Machine-learning estimates, not calculations

We ran ML-estimated r²SCAN+rVV10 on Fm-3m Au(100) on Pnma ThS2(100) (remark: this method failed a lab check: work of separation) and found that its work of separation is 0.9 J/m².
We ran ML-estimated r²SCAN+rVV10 on the interface between Ru (0001) and CrB-structured NbB (111) (remark: this method has passed no lab check, and failed one on pairs that react) and found that its work of separation is 5.3 J/m².
When Fm-3m Cu(110) on P21/c TaON(100) is calculated with ML-estimated r²SCAN+rVV10 (remark: this method failed a lab check: work of separation), the work of separation is 1.3 J/m².
When orthorhombic NiSb2 (110) with a hexagonal Hf (0001) overlayer is calculated with ML-estimated r²SCAN+rVV10, the work of separation is 3.4 J/m².
We ran ML-estimated r²SCAN+rVV10 on P42/mnm SnO2(110) on F-43m YPtSb(110) and found that its work of separation is 2 J/m².
When cubic ThGe (100) with a cubic Co (111) overlayer is calculated with ML-estimated r²SCAN+rVV10, the work of separation is 3.1 J/m².
When P-421c Pd4S(100) on P21/m HfSe3(001) is calculated with ML-estimated r²SCAN+rVV10 (remark: this method failed a lab check: work of separation), the work of separation is 1.3 J/m².
When cubic LuS (100) with a monoclinic CoGe (001) overlayer is calculated with ML-estimated r²SCAN+rVV10, the work of separation is 2.8 J/m².